Estimates, from a fitted model

compound | ML-estimated formation enthalpy [eV per atom]
Br0.06Ti0.94H1.5 is -0.50
ZrAu2 is -0.62
InSb3PtS10 is -0.32
RbPt2F5 is -1.7
Ca2B7F25 is -3.3
NaReS4 is -0.59
Mg3MoO6 is -2.7
Fe0.9Mn0.1N0.91 is -0.22
Pt2Sb (P4/nmm, tetragonal) is -0.37
AlTe is -0.52
Cs4Sb11O30 (R-3m, rhombohedral) is -1.7
MnTi6O13 is -3.2
CuO6 is -0.06
LuNi is -0.44
TlO2 is -0.57
scandium(III) bromide (ScBr3) is -2.0
Mn5Rh is -0.16
KNbP2 is -0.59
AuSn3 is -0.11
Al2Fe3 is -0.24
NI3 is 0.35
NdV2BiTe8 (I41/amd) is -0.54
Ge2O is -0.78
Yb3Gd4 is -0.06
zirconium(IV) bromide (ZrBr4) is -1.6
C3O (I41/a, tetragonal) is -0.13
La3In22 is -0.31
Rb7AsS6 is -1.2
Rb2SCl6 is -1.2
HoLuH6 is -0.63
B41Al8 is -0.03
Mo1.64Pt0.36 is -0.08